Machine-learning estimates, not calculations

Cmcm Sr3Sn2O7(100)/P-42m AgIn5Se8(001) interface by ML-estimated r²SCAN+rVV10 -> interfacial work of separation 0.55 J m-2
P-3m1 PtTe2(0001)/P-3m1 CaO2H2(0001) interface by ML-estimated r²SCAN+rVV10 (remark: this method failed a lab check: work of separation) -> interfacial work of separation 0.25 J m-2
P-3m1 Ta2C(01-11)/P6_3/mmc LiO(0001) interface by ML-estimated r²SCAN+rVV10 (remark: this method failed a lab check: work of separation) -> interfacial work of separation 6.23 J m-2
P4/nmm Bi2OS2(001)/Pm-3m BaSnO3(110) interface by ML-estimated r²SCAN+rVV10 -> interfacial work of separation 0.75 J m-2
Pm-3m MgAg(100)/P6_3/mmc Dy(0001) interface by ML-estimated r²SCAN+rVV10 -> interfacial work of separation 2.34 J m-2
P63/mmc Ru(10-11) on Fm-3m Co2MnGa(100) by ML-estimated r²SCAN+rVV10 -> interfacial work of separation 5.66 J m-2
Pmmn Cu3Sn(100)/Pm-3m HfRu(110) interface by ML-estimated r²SCAN+rVV10 -> interfacial work of separation 3.28 J m-2
Fm-3m Pt(111)/I4/mmm OsAl2(001) interface by ML-estimated r²SCAN+rVV10 (remark: this method failed a lab check: work of separation) -> interfacial work of separation 4.67 J m-2
P2_1/c Pd7Se2(001)/Pm-3m VIr3(100) interface by ML-estimated r²SCAN+rVV10 -> interfacial work of separation 4.24 J m-2
I4/mcm Ta2B(101) on Pna21 ZnCl2(100) by ML-estimated r²SCAN+rVV10 (remark: this method failed a lab check: work of separation) -> interfacial work of separation 2 J m-2
Fm-3m Co(111)/P-3m1 Ti2O(0001) interface by ML-estimated r²SCAN+rVV10 -> interfacial work of separation 5.47 J m-2
Pnma IrGe(001)/I4_1md TaP(103) interface by ML-estimated r²SCAN+rVV10 -> interfacial work of separation 2.22 J m-2
Im-3m Nb(111)/Pnma Ir2Si(001) interface by ML-estimated r²SCAN+rVV10 -> interfacial work of separation 5.31 J m-2
P4/mbm YB4(001)/Fm-3m TbN(100) interface by ML-estimated r²SCAN+rVV10 (remark: this method failed a lab check: work of separation) -> interfacial work of separation 3.17 J m-2
Pm-3m Ti3InN(100)/Pm-3m YMg(110) interface by ML-estimated r²SCAN+rVV10 -> interfacial work of separation 2.29 J m-2
I4/mmm ZrH2(101)/P4/mmm TiAl(101) interface by ML-estimated r²SCAN+rVV10 -> interfacial work of separation 2.74 J m-2
Pm-3m Pd3Sn(111)/P4/mmm FePd(001) interface by ML-estimated r²SCAN+rVV10 -> interfacial work of separation 3.6 J m-2
Mo2N(101) (anti-anatase structure) with a Rh(111) overlayer by ML-estimated r²SCAN+rVV10 (remark: this method has passed no lab check, and failed one on pairs that react) -> interfacial work of separation 4.11 J m-2
P4/mmm MnIr(110)/I4/m Zr5Te4(100) interface by ML-estimated r²SCAN+rVV10 -> interfacial work of separation 2.31 J m-2
P42/mnm MoO2(100) on Pnma SnS(100) by ML-estimated r²SCAN+rVV10 (remark: this method failed a lab check: work of separation) -> interfacial work of separation 0.38 J m-2
I4/mcm W5Si3(110)/Fd-3m YNi2(100) interface by ML-estimated r²SCAN+rVV10 -> interfacial work of separation 3.67 J m-2
B-terminated Ta2B(001) (CuAl2 structure) with a Tl(0001) overlayer by ML-estimated r²SCAN+rVV10 (remark: this method has passed no lab check, and failed one on pairs that react) -> interfacial work of separation 1.62 J m-2
I4/mmm In(101)/Pm-3m VIr3(100) interface by ML-estimated r²SCAN+rVV10 -> interfacial work of separation 3.62 J m-2
Fm-3m Ni(100) on P4132 Ta3Al2C(110) by ML-estimated r²SCAN+rVV10 -> interfacial work of separation 4.67 J m-2